Machine-learning estimates, not calculations

crystal & symmetry & system & method & migration barrier [eV] \\
\hline
orthorhombic yttrium fluoride & #62 & diffusion of interstitial N, 1- charge state & ML-estimated DFT-r2SCAN & 0.8 \\
Nb & Im-3m & N migration by the interstitial mechanism, bcc & ML-predicted DFT-r2SCAN & 1.29 \\
diamond-cubic silicon & #227 & vacancy-mediated H diffusion on the Si sublattice, 1- charge state & estimated DFT-r2SCAN & 1.54 \\
tetragonal tin monoxide & #129 & diffusion of interstitial Zr, 4+ charge state & ML-estimated DFT-HSE06 & 1.37 \\
zincblende gallium phosphide & #216 & vacancy-mediated I diffusion on the P sublattice, 3+ charge state & ML-predicted DFT-r2SCAN & 2.75 \\
zincblende zinc telluride & #216 & diffusion of interstitial Co, neutral charge state & estimated DFT-r2SCAN & 0.36 \\
diamond-cubic germanium & #227 & vacancy-mediated Pd diffusion on the Ge sublattice, 2- charge state & ML-predicted DFT-r2SCAN & 1.06 \\
3C-silicon carbide & #216 & diffusion of interstitial Zr, neutral charge state & ML-estimated DFT-r2SCAN & 1.72 \\
zincblende boron arsenide & #216 & vacancy-mediated La diffusion on the B sublattice, 3+ charge state & surrogate DFT-r2SCAN & 4.12 \\
bulk 2H-tungsten diselenide & #194 & diffusion of interstitial Mo, 2+ charge state & ML-predicted DFT-HSE06 & 1.41 \\
orthorhombic nickel monosilicide & #62 & vacancy-mediated N diffusion on the Ni sublattice & ML-DFT-r2SCAN & 2.25 \\
bixbyite scandium oxide & #206 & vacancy-mediated C diffusion on the Sc sublattice, 2- charge state & ML-estimated DFT-r2SCAN & 2.8 \\
zincblende gallium arsenide & #216 & diffusion of interstitial Cu, neutral charge state & surrogate DFT-r2SCAN & 0.3 \\
ZnS & F-43m & As migration by the interstitial mechanism, zinc-blende, charge +3 & ML-DFT-HSE06 & 1.22 \\
monoclinic zirconia & #14 & vacancy-mediated C diffusion on the Zr sublattice, 4- charge state & ML-DFT-r2SCAN & 3.49 \\
HfO2 & Pca21 & N migration by the vacancy mechanism, polar orthorhombic, on O's site, paired with a vacancy of O, charge -1 & ML-estimated DFT-r2SCAN & 2.73 \\
bulk 2H-tungsten disulfide & #194 & diffusion of interstitial Sn, neutral charge state & estimated DFT-r2SCAN & 1.1 \\
rutile tin dioxide & #136 & diffusion of interstitial As, 1- charge state & estimated DFT-r2SCAN & 0.77 \\
ordered zincblende Si$_{0.5}$Ge$_{0.5}$ & #216 & diffusion of interstitial Fe, 3+ charge state & estimated DFT-r2SCAN & 0.85 \\
rutile titanium dioxide & #136 & vacancy-mediated P diffusion on the O sublattice, 1+ charge state & ML-predicted DFT-HSE06 & 1.73 \\
Cu2O & Pn-3m & Ge migration by the interstitial mechanism, cuprite, charge +4 & surrogate DFT-r2SCAN & 1.02 \\
TaC & Fm-3m & Br migration by the vacancy mechanism, rock-salt, on Ta's site, paired with a vacancy of Ta & surrogate DFT-r2SCAN & 4.78 \\
hexagonal lanthanum oxide & #164 & vacancy-mediated Ag diffusion on the La sublattice, 4- charge state & ML-DFT-r2SCAN & 1.61 \\
corundum alumina & #167 & diffusion of interstitial Si, 2+ charge state & surrogate DFT-r2SCAN & 2.57 \\
β-silicon nitride & #176 & diffusion of interstitial Pt, 2+ charge state & estimated DFT-HSE06 & 0.75 \\
zircon-type ZrSiO$_{4}$ & #141 & diffusion of interstitial La, 3+ charge state & ML-estimated DFT-HSE06 & 1.44 \\
wurtzite beryllium oxide & #186 & diffusion of interstitial Br, 1+ charge state & ML-predicted DFT-r2SCAN & 1.86 \\
zircon-type hafnium silicate & #141 & vacancy-mediated As diffusion on the O sublattice, 1- charge state & ML-DFT-r2SCAN & 4.06 \\
fluorite-type cobalt disilicide & #225 & vacancy-mediated As diffusion on the Co sublattice & ML-predicted DFT-r2SCAN & 2.86 \\
Y2O3 & Ia-3 & Si migration by the interstitial mechanism, bixbyite, charge +2 & ML-predicted DFT-HSE06 & 1.79 \\
zincblende indium phosphide & #216 & diffusion of interstitial Hf, neutral charge state & surrogate DFT-r2SCAN & 1.35 \\
zincblende cadmium telluride & #216 & diffusion of interstitial Ge, 2+ charge state & ML-predicted DFT-r2SCAN & 0.81 \\